Surrogate-model predictions

According to estimated hybrid DFT (HSE06), the beryllium–sulfur complex (Beᵢ–S(N)) in wurtzite GaN (remark: shallow levels aren't counted) has a transition level ε(+3/+1) measured from the VBM of 2.82 eV.
According to ML-predicted hybrid DFT (HSE06), Cd on Zr's site next to Hf on Zr's site in monoclinic ZrO2 [P21/c] (remark: shallow levels aren't counted) has a transition level ε(+1/0) measured from the VBM of 0.43 eV.
At the ML-estimated DFT (r2SCAN) level, arsenic hopping between interstitial positions in cuprite Cu₂O (3+ charge state) shows a migration barrier of 0.82 eV.
According to estimated hybrid DFT (HSE06), a vacancy of S next to interstitial Ni in 2H-WS2 [P63/mmc] (remark: shallow levels aren't counted) has a transition level ε(+1/0) measured down from the CBM of 1.26 eV.
According to surrogate hybrid DFT (HSE06), the lithium–germanium complex (Liᵢ–Ge(Si)) in 4H-CSi [No. 186] has a binding energy E_b for Fermi energy at mid-gap (energy cost of separating the pair) of 0.12 eV.
According to ML-estimated hybrid DFT (HSE06), the oxygen–boron complex (Oᵢ–B(Hf)) in baddeleyite-type HfO₂ (remark: shallow levels aren't counted) has a transition level ε(0/-1) measured from the VBM of 1.66 eV.
According to estimated hybrid DFT (HSE06), the antimony–palladium complex (Sb(Si)–Pd(Si)) in diamond cubic Si [No. 227] has a binding energy E_b for Pd(Si)′ + Sb(Si)• + e⁻ ⇌ (Pd(Si)-Sb(Si))′ (energy cost of separating the pair) of 0.69 eV.
At the ML-hybrid DFT (HSE06) level, the sodium–hafnium complex (Na(In)–Hf(In)) in zinc-blende InP shows a binding energy E_b for Hf(In)• + Na(In)′ ⇌ (Hf(In)-Na(In))× (energy cost of separating the pair) of 0.42 eV.
At the ML-estimated hybrid DFT (HSE06) level, La on Si's site next to Se on O's site in Si2N2O [Cmc21] (remark: shallow levels aren't counted) shows a transition level ε(0/-1) measured from the VBM of 2.59 eV.
At the ML-predicted hybrid DFT (HSE06) level, the hafnium–beryllium complex (Hf(Al)–Be(Al)) in θ-Al₂O₃ shows a binding energy E_b for Be(Al)′ + Hf(Al)× ⇌ (Be(Al)-Hf(Al))′ (energy cost of separating the pair) of 0.32 eV.
According to ML-predicted hybrid DFT (HSE06), Ag on Ga's site next to Mn on Ga's site in InGaZnO4 [P2/m] (an ordered alloy) (remark: shallow levels aren't counted) has a transition level ε(0/-1) measured from the VBM of 1.33 eV.
According to surrogate hybrid DFT (HSE06), a vacancy of C next to interstitial Cl in C [Fd-3m] has a binding energy E_b for neutral defects (energy cost of separating the pair) of 8.35 eV.
At the ML-hybrid DFT (HSE06) level, the indium–germanium complex (In(Zr)–Ge(Si)) in zircon-type O₄SiZr (remark: shallow levels aren't counted) shows a transition level ε(+1/0) measured from the VBM of 0.13 eV.
According to ML-hybrid DFT (HSE06), Mn on Y's site next to P on O's site in bixbyite Y2O3 has a binding energy E_b for Mn(Y)× + P(O)••• ⇌ (Mn(Y)-P(O))••• (energy cost of separating the pair) of 2.62 eV.
According to surrogate hybrid DFT (HSE06), the manganese–cobalt complex (Mnᵢ–Coᵢ) in zinc-blende AlAs [No. 216] (remark: shallow levels aren't counted) has a transition level ε(+3/+2) measured from the VBM of 0.03 eV.
According to ML-predicted hybrid DFT (HSE06), the manganese–nitrogen complex (Mnᵢ–N(Se)) in zinc-blende SeZn (remark: shallow levels aren't counted) has a transition level ε(+2/+1) measured from the VBM of 0.48 eV.
At the ML-estimated DFT (r2SCAN) level, vacancy-assisted diffusion of substitutional arsenic on oxygen sites in zircon-type HfO₄Si (1+ charge state) shows a migration barrier of 2.88 eV.
According to ML-hybrid DFT (HSE06), the nitrogen–niobium complex (Nᵢ–Nb(Ga)) in beta-Ga₂O₃ has a binding energy E_b for neutral defects (energy cost of separating the pair) of 1.91 eV.
According to ML-estimated hybrid DFT (HSE06), the beryllium–magnesium complex (Beᵢ–Mg(Si)) in α-quartz O₂Si [No. 154] (remark: shallow levels aren't counted) has a transition level ε(+2/+1) measured from the VBM of 0.41 eV.
At the ML-hybrid DFT (HSE06) level, the carbon–zinc complex (Cᵢ–Zn(Al)) in wurtzite AlN shows a binding energy E_b for Zn(Al)′ + Cᵢ′ ⇌ (Zn(Al)-Cᵢ)′′ (energy cost of separating the pair) of -0.14 eV.
According to ML-hybrid DFT (HSE06), the hydrogen–nitrogen complex (Hᵢ–N(O)) in cassiterite (O₂Sn) (remark: shallow levels aren't counted) has a transition level ε(+6/+5) measured from the VBM of 0.29 eV.
According to estimated hybrid DFT (HSE06), the lanthanum–gallium complex (La(Hf)–Ga(Zr)) in ordered Hf₀.₅Zr₀.₅O₂ [No. 7] (ordered alloy) (remark: shallow levels aren't counted) has a transition level ε(-2/-4) measured from the VBM of 5.5 eV.
According to estimated hybrid DFT (HSE06), the nitrogen–beryllium complex (N(As)–Be(Ga)) in CuAu-I ordered In₀.₅Ga₀.₅As (ordered alloy) has a binding energy E_b for Fermi energy at the valence band edge (energy cost of separating the pair) of 0.03 eV.